According to ML-DFT-r2SCAN, Al1 La2 N1 Y1 [No. 123] has an average linear thermal expansion coefficient at 300 K of 8.4 ppm/K.
At the ML-r2SCAN, quasi-harmonic to first order level, Ge1 Hf8 Si7 [No. 2] shows a mean linear thermal expansion coefficient at 300 K from r2SCAN of 7.6 ppm/K.
According to ML-DFT-r2SCAN, O3 Tm2 [No. 167] has an average linear thermal expansion coefficient at 300 K of 5.7 ppm/K.
According to ML-r2SCAN, quasi-harmonic to first order, Ge7 Lu1 Pt8 [No. 164] has a mean linear thermal expansion coefficient at 300 K from r2SCAN of 10.6 ppm/K.
According to ML-r2SCAN, quasi-harmonic to first order, Al20 P15 Si4 [No. 119] has a mean linear thermal expansion coefficient at 300 K from r2SCAN of 4.1 ppm/K.
According to ML-DFT-r2SCAN, Al2 C3 Zr5 [No. 166] has an average linear thermal expansion coefficient at 300 K of 6.7 ppm/K.
According to ML-r2SCAN, quasi-harmonic to first order, P1 Se1 Si2 Ti2 [No. 11] has a mean linear thermal expansion coefficient at 300 K from r2SCAN of 9.9 ppm/K.
At the ML-r2SCAN, quasi-harmonic to first order level, GaRe2BO6 [P-1] shows a mean linear thermal expansion coefficient at 300 K from r2SCAN of 3.3 ppm/K.